Output of a DFT surrogate for materials that may not exist (not first-principles results)

compound & symmetry & case & method & remark & result \\
\hline
MoSe2 monolayer contacted by ZrN(100) & - & - & ML-r2SCAN+rVV10 with HSE06 band edges & this method failed a lab check & electron barrier 0.33 eV \\
KCu4Se3 & P4/mmm & (102) surface & ML-r²SCAN & - & work function 4.40 eV \\
BaTi(PO4)2 & C2/c & - & ML-r²SCAN & - & shear modulus 43.4 GPa \\
Sc5S8 & No. 166 & - & ML-r²SCAN & - & shear modulus 23.2 GPa \\